# Approximate values from a learned model for materials that may not exist (not calculations)

Te13Ga5 [No. 6], (0 0 1) slab; ML-r2SCAN; surface energy: 0.10 J/m²
SrY8Sc4S19 [No. 194]; ML-HSE06; electronic permittivity: 5.54
Sr3MgCe3ThAs8 [No. 166], temperature: 300; ML-r2SCAN+rVV10; mean lattice thermal conductivity with one isotope of each element at 300 K by the Boltzmann equation in r2SCAN: 5.3 W/(m K)
Ba3Zr4Ga2 [C2/m]; ML-r2SCAN; plasma frequency: 1.86 eV